Machine-learning estimates, not calculations

estimated HSE06 run on α-quartz germanium dioxide, S_O-Si_Ge finished: binding energy (positive if they attract) (Fermi level at the host's own trapped hole's level) = -0.08 eV
estimated HSE06 run on zinc oxide, F_O-Fe_i finished: binding energy (positive if they attract) (F_O(+1) + Fe_i(+2) → F_O–Fe_i(+3)) = -1.11 eV
surrogate HSE06 run on 3C-SiC (space group F-43m), Ge on C's site next to P on Si's site finished: binding energy (positive if they attract) (Fermi level at the valence band's top) = 0.19 eV
ML-HSE06 run on diamond-cubic Ge (space group Fd-3m), Se on Ge's site next to interstitial F finished: binding energy (positive if they attract) (between neutral defects) = 1.61 eV
surrogate HSE06 run on monoclinic hafnium oxide (space group P21/c), N_i-N_i finished: binding energy (positive if they attract) (N_i(0) + N_i(0) → N_i–N_i(0)) = 1.87 eV
surrogate HSE06 run on α-Al2O3 (space group R-3c), Be on Al's site next to C on Al's site finished: binding energy (positive if they attract) (Be_Al(0) + C_Al(+1) → Be_Al–C_Al(+1)) = 1.12 eV
ML-HSE06 run on hexagonal lanthanum oxide, I_O-Lu_La finished: binding energy (positive if they attract) (I_O(+3) + Lu_La(+1) → I_O–Lu_La(+4)) = 0.59 eV
ML-HSE06 run on gallium nitride, In_Ga-Cr_i finished: binding energy (positive if they attract) (In_Ga(0) + Cr_i(+3) → In_Ga–Cr_i(+3)) = 0.02 eV